# Neural-network predictions (not first-principles results)

With ML-r²SCAN, we obtain for Cu2CdSiSe4 [Pmn21] an α$_e$ of 0.23.
With ML-r²SCAN+rVV10 and r²SCAN, we obtain for Lu$_2$Se$_2$S [I4$_1$md, no. 109] an α$_e$ of 1.3.
With ML-r²SCAN, we obtain for LaAg$_2$BiO$_2$Se$_2$ [P4mm, no. 99] an α$_e$ of 1.1.
With ML-r²SCAN, we obtain for Ga$_9$Si$_2$O$_{16}$(BO$_3$) [Cm, no. 8] an α$_e$ of 1.8.
With ML-r²SCAN+rVV10 and r²SCAN, we obtain for ZnP$_2$S$_6$ [R3, no. 146] an α$_e$ of 1.6.
With ML-r²SCAN, we obtain for Lu$_2$(TeO$_4$)$_3$ [R$\bar{3}$, no. 148] an α$_e$ of 2.1.
Calculations on KLi$_2$CuO$_2$ [Pnnm, no. 58] with ML-r²SCAN yield an α$_e$ of 4.
With ML-r²SCAN, we obtain for PrAlO$_3$ [Pnma, no. 62] an α$_e$ of 2.2.
With ML-r²SCAN, we obtain for Ca$_2$ZnGe$_2$O$_7$ [P$\bar{4}$2$_1$m, no. 113] an α$_e$ of 2.7.
With ML-r²SCAN, we obtain for Ba$_2$BiAlO$_6$ [P2$_1$/c, no. 14] an α$_e$ of 1.4.
With ML-r²SCAN, we obtain for TaNbO$_5$ [C2/c, no. 15] an α$_e$ of 2.4.
Calculations on NaZnGa$_2$BiTe$_3$S$_3$ [P2$_1$, no. 4] with ML-r²SCAN+rVV10 and r²SCAN yield an α$_e$ of 1.1.
With ML-r²SCAN, we obtain for Cd$_2$Bi$_2$O$_5$ [P2$_1$/m, no. 11] an α$_e$ of 2.2.
Calculations on Ba$_2$InNbO$_6$ [C2/m, no. 12] with ML-r²SCAN yield an α$_e$ of 3.6.
With ML-r²SCAN, we obtain for LaScAg$_2$S$_2$O$_2$ [C2/c, no. 15] an α$_e$ of 1.9.
With ML-r²SCAN, we obtain for HfV$_2$CoSbO$_{11}$ [Pnc2, no. 30] an α$_e$ of 5.
Calculations on BeBr$_2$ [P6$_3$mc, no. 186] with ML-r²SCAN+rVV10 and r²SCAN yield an α$_e$ of 1.0.
Calculations on Rb$_2$SrAs$_2$O$_7$ [C2/c, no. 15] with ML-r²SCAN yield an α$_e$ of 3.6.
Calculations on K$_3$AgHgSb$_2$ [Pc, no. 7] with ML-r²SCAN yield an α$_e$ of 1.2.
With ML-r²SCAN, we obtain for Ta$_4$Tl$_3$VO$_{14}$ [C2/c, no. 15] an α$_e$ of 3.2.
With ML-r²SCAN, we obtain for monoclinic Li$_3$BN$_2$ an α$_e$ of 2.5.
Calculations on SrCaIn2SiN4 [P-1, triclinic] with ML-r²SCAN yield an α$_e$ of 1.0.
Calculations on Cs$_3$K$_2$SnP$_3$ [P2$_1$/c, no. 14] with ML-r²SCAN+rVV10 and r²SCAN yield an α$_e$ of 1.5.
With ML-r²SCAN, we obtain for GeSi8As7 [P2/m] an α$_e$ of 0.07.
With ML-r²SCAN, we obtain for EuY$_2$TaO$_7$ [Cmcm, no. 63] an α$_e$ of 7.
Calculations on RuCoSeO6 [P312] with ML-r²SCAN+U yield an α$_e$ of 1.3.
Calculations on LiDyS2 [R-3m] with ML-r²SCAN yield an α$_e$ of 1.7.
With ML-r²SCAN, we obtain for NaCa$_4$B$_3$N$_6$ [Im$\bar{3}$m, no. 229] an α$_e$ of 1.8.
With ML-r²SCAN, we obtain for Sr$_2$CrP$_3$ [P$\bar{1}$, no. 2] an α$_e$ of 1.1.
With ML-r²SCAN, we obtain for SrCaTb$_2$ZrO$_7$ [Cmcm, no. 63] an α$_e$ of 3.1.
Calculations on Ba$_4$Nb$_2$SO$_{12}$ [R3m, no. 160] with ML-r²SCAN yield an α$_e$ of 5.
Calculations on NaBiSe$_2$ [R$\bar{3}$m, no. 166] with ML-r²SCAN+rVV10 and r²SCAN yield an α$_e$ of 1.1.